Machine-learning estimates, not calculations

Within surrogate r2SCAN+rVV10, TiW(110) [bcc (110)] on top of NiSb₂(101) is found to have a W_sep of 2.8 J/m^2.
TiGa₃(001) on top of Ti₅Te₄(110) was studied in surrogate r2SCAN+rVV10, where its W_sep equals 1.47 J/m^2.
cubic La(111) on top of ScAl₃(110) was studied in surrogate r2SCAN+rVV10, where its W_sep equals 2.29 J/m^2.
Within surrogate r2SCAN+rVV10, Au(111) on top of Lu₂WO₆(100) (remark: this method failed a lab check: work of separation) is found to have a W_sep of 0.73 J/m^2.
Within surrogate r2SCAN+rVV10, ZnCO₃(10-14) on top of NaInS₂(10-11) is found to have a W_sep of 0.43 J/m^2.
Within surrogate r2SCAN+rVV10, Pm-3m SrTiO3(100) on Pnma CaSnO3(100) is found to have a W_sep of 1.36 J/m^2.
Within surrogate r2SCAN+rVV10, Cd₂GeAs₄(001) on top of CaWO₄(001) is found to have a W_sep of 0.46 J/m^2.
P4/mbm Ta3B2(110) on P63/m Nb3Te4(10-10) was studied in surrogate r2SCAN+rVV10, where its W_sep equals 2.47 J/m^2.